junction between PbZrO₃ and PbHfO₃ grown on AgNbO₃(001) by an ML model of a dielectric-dependent hybrid + SOC (remark: this method failed a lab check) → conduction band step from PbZrO₃ to PbHfO₃ -0.15 eV
junction between β-Al₀.₂₅In₀.₅Ga₁.₂₅O₃ and β-AlInₓGa₁₋ₓO₃ (x = 0.5) grown on β-Ga₂O₃(−201) by an ML model of a dielectric-dependent hybrid + SOC (remark: this method failed a lab check) → conduction band step from β-Al₀.₂₅In₀.₅Ga₁.₂₅O₃ to β-AlIn₀.₅Ga₀.₅O₃ 0.33 eV
junction between Sr₀.₅Ca₀.₅Zr₀.₇₅Hf₀.₂₅O₃ and KTaO₃ grown on LaGaO₃(001) by an ML model of a dielectric-dependent hybrid + SOC (remark: this method failed a lab check) → conduction band step from Sr₀.₅Ca₀.₅Zr₀.₇₅Hf₀.₂₅O₃ to KTaO₃ -2.12 eV
junction between Ba₀.₅Pb₀.₅Zr₀.₅Sn₀.₅O₃ and SrHfO₃ grown on KTaO₃(001) by an ML model of a dielectric-dependent hybrid + SOC (remark: this method failed a lab check) → conduction band step from Ba₀.₅Pb₀.₅Zr₀.₅Sn₀.₅O₃ to SrHfO₃ 1.44 eV
junction between β-Al₀.₅In₀.₂₅Ga₁.₂₅O₃ and β-(AlₓGa₁₋ₓ)₂O₃ (x = 0.375) grown on β-Al₀.₇₅In₀.₂₅GaO₃(−201) by an ML model of a dielectric-dependent hybrid + SOC (remark: this method failed a lab check) → conduction band step from β-Al₀.₅In₀.₂₅Ga₁.₂₅O₃ to β-Al₀.₇₅Ga₁.₂₅O₃ 0.28 eV
junction between AgNbO₃ and LaGaₓSc₁₋ₓO₃ (x = 0.5) grown on SrTiO₃(001) by an ML model of a dielectric-dependent hybrid + SOC (remark: this method failed a lab check) → conduction band step from AgNbO₃ to LaGa₀.₅Sc₀.₅O₃ 3.51 eV
junction between β-(AlₓGa₁₋ₓ)₂O₃ (x = 0.625) and β-Al₁.₅In₀.₂₅Ga₀.₂₅O₃ grown on β-Al₀.₇₅In₀.₅Ga₀.₇₅O₃(−201) by an ML model of a dielectric-dependent hybrid + SOC (remark: this method failed a lab check) → conduction band step from β-Al₁.₂₅Ga₀.₇₅O₃ to β-Al₁.₅In₀.₂₅Ga₀.₂₅O₃ 0.03 eV
β-Al0.75In0.5Ga0.75O3/β-Al0.75In0.25GaO3 on β-Al0.5Ga1.5O3(010) by an ML model of a dielectric-dependent hybrid + SOC (remark: this method failed a lab check) → conduction band step from β-Al₀.₇₅In₀.₅Ga₀.₇₅O₃ to β-Al₀.₇₅In₀.₂₅GaO₃ 0.61 eV
junction between β-AlInₓGa₁₋ₓO₃ (x = 0.25) and β-(AlₓGa₁₋ₓ)₂O₃ (x = 0.75) grown on β-Al₁.₂₅In₀.₂₅Ga₀.₅O₃(001) by an ML model of a dielectric-dependent hybrid + SOC (remark: this method failed a lab check) → conduction band step from β-AlIn₀.₂₅Ga₀.₇₅O₃ to β-Al₁.₅Ga₀.₅O₃ 0.79 eV
BiSc$_{0.25}$Al$_{0.75}$O$_{3}$/KTaO$_{3}$ heterostructure, strained to KTaO$_{3}$ (001) by an ML model of a dielectric-dependent hybrid + SOC (remark: this method failed a lab check) → conduction band step from BiAl₀.₇₅Sc₀.₂₅O₃ to KTaO₃ 0.15 eV
junction between β-Al₀.₅In₀.₂₅Ga₁.₂₅O₃ and β-Al₁.₅In₀.₂₅Ga₀.₂₅O₃ grown on β-Al₀.₂₅In₀.₂₅Ga₁.₅O₃(010) by an ML model of a dielectric-dependent hybrid + SOC (remark: this method failed a lab check) → conduction band step from β-Al₀.₅In₀.₂₅Ga₁.₂₅O₃ to β-Al₁.₅In₀.₂₅Ga₀.₂₅O₃ 0.72 eV
junction between β-Al₀.₅In₀.₂₅Ga₁.₂₅O₃ and β-Al₁.₂₅In₀.₂₅Ga₀.₅O₃ grown on β-Ga₂O₃(001) by an ML model of a dielectric-dependent hybrid + SOC (remark: this method failed a lab check) → conduction band step from β-Al₀.₅In₀.₂₅Ga₁.₂₅O₃ to β-Al₁.₂₅In₀.₂₅Ga₀.₅O₃ 0.47 eV